## SrInGe (No. 12), (001)-oriented surface
ML-r2SCAN meta-GGA results
surface energy: 0.55 J/m²

## Hf3Zr6MoO5 (No. 12), (31-3)-oriented surface
ML-r2SCAN meta-GGA results
surface energy: 1.78 J/m²

## MoAl5 (No. 216), (100)-oriented surface
ML-r2SCAN meta-GGA results
surface energy: 1.37 J/m²

## ordered PbSe0.2S0.8 (No. 87), (001)-oriented surface
ML-r2SCAN meta-GGA results
surface energy: 0.21 J/m²

## AuCu2Zn9 (No. 141), (321)-oriented surface
ML-r2SCAN meta-GGA results
surface energy: 1.10 J/m²

## NaMg31Ge16 (No. 217), (211)-oriented surface
ML-r2SCAN meta-GGA results
surface energy: 0.78 J/m²

## ScTi2Mn (No. 123), (110)-oriented surface
ML-r2SCAN meta-GGA results
surface energy: 1.52 J/m²

## SrRh3Sb2 (No. 12), (11-3)-oriented surface
ML-DFT (PBEsol) results
surface energy: 1.19 J/m²

## SrY2O2 (No. 139), (105)-oriented surface
ML-r2SCAN+rVV10 results
surface energy: 0.77 J/m²

## HfCu2HgGe2S8 (No. 2), (-111)-oriented surface
ML-r2SCAN meta-GGA results
surface energy: 0.29 J/m²

## RuAl15Bi8P8 (C2), (021) surface
ML-r2SCAN+rVV10 results
surface energy: 0.83 J/m²

## Fe5Al6 (No. 71), (110)-oriented surface
ML-r2SCAN meta-GGA results
surface energy: 1.91 J/m²

## SbO2(OH)·H2O (Pc), (010) surface
ML-r2SCAN meta-GGA results
surface energy: 0.57 J/m²

## Fr2BaGaSnF9 (No. 123), (111)-oriented surface
ML-r2SCAN meta-GGA results
surface energy: 0.25 J/m²

## K2NiF4-type K2MgF4, (100)-oriented surface
ML-r2SCAN meta-GGA results
surface energy: 0.49 J/m²

## Nb3Pd2CuIn2Sb (No. 38), (131)-oriented surface
ML-r2SCAN meta-GGA results
surface energy: 1.35 J/m²